Neural-network predictions

Q: What does ML-DFT-r2SCAN give for Au₄Pd₃Y (I4/mmm)?
A: The ε″ (interband, 1 eV) is 33.4.

Q: What does ML-DFT-r2SCAN give for InPtSm (Pnma)?
A: The ε″ (interband, 1 eV) is 38.7.

Q: What does ML-r2SCAN+rVV10 give for As₂GeSeY₄ (P2/m)?
A: The ε″ (interband, 1 eV) is 12.4.

Q: What does ML-DFT-r2SCAN give for Ge₃PRu₄W₄ (Pma2)?
A: The ε″ (interband, 1 eV) is 29.9.

Q: What does ML-DFT-r2SCAN give for HfIrMg₂NiTi₂ (R3m)?
A: The ε″ (interband, 1 eV) is 35.8.

Q: What does ML-DFT-r2SCAN give for Al₃Zn (P4/mmm)?
A: The ε″ (interband, 1 eV) is 29.8.

Q: What does ML-DFT-r2SCAN give for AgCuFePt (F4̄3m)?
A: The ε″ (interband, 1 eV) is 30.6.

Task: estimate the ML-DFT-r2SCAN result for Sn2Pt4Zn3 (Imm2).
Answer: ε″ (interband, 1 eV) 34.0